- NbSe₂/monolayer PtSe₂ junction: ML-r2SCAN+rVV10 with HSE06 band edges (remark: this method failed a lab check) barrier height ΦBn 1.3 eV
- As(0001)/monolayer MoSSe (S side down) junction: ML-r2SCAN+rVV10 with HSE06 band edges (remark: this method failed a lab check) barrier height ΦBn 0.2 eV
- Nb₂CS₂/monolayer HfSe₂ junction: ML-r2SCAN+rVV10 with HSE06 band edges (remark: this method failed a lab check) barrier height ΦBn 0.9 eV
- TaN(110)/monolayer MoS₂ junction: ML-r2SCAN+rVV10 with HSE06 band edges (remark: this method failed a lab check) barrier height ΦBn 0.5 eV
- Td-WTe₂/monolayer PdSe₂ junction: ML-r2SCAN+rVV10 with HSE06 band edges (remark: this method failed a lab check) barrier height ΦBn 1.1 eV
- monolayer PbI2 on PdBi2: ML-r2SCAN+rVV10 with HSE06 band edges (remark: this method failed a lab check) barrier height ΦBn -0.3 eV
- monolayer HfS2 on Mg(10-10): ML-r2SCAN+rVV10 with HSE06 band edges (remark: this method failed a lab check) barrier height ΦBn 0.2 eV
- 1T-TaSe₂/monolayer BiOCl junction: ML-r2SCAN+rVV10 with HSE06 band edges (remark: this method failed a lab check) barrier height ΦBn 0.4 eV
- NbS₂/monolayer BiOBr junction: ML-r2SCAN+rVV10 with HSE06 band edges (remark: this method failed a lab check) barrier height ΦBn 1.4 eV
- monolayer SnO on Rh(100): ML-r2SCAN+rVV10 with HSE06 band edges (remark: this method failed a lab check) barrier height ΦBn 2.1 eV
- HfTe₂/monolayer HfS₂ junction: ML-r2SCAN+rVV10 with HSE06 band edges (remark: this method failed a lab check) barrier height ΦBn 0.3 eV
- monolayer WSi2N4 on Mo(110): ML-r2SCAN+rVV10 with HSE06 band edges (remark: this method failed a lab check) barrier height ΦBn 0.3 eV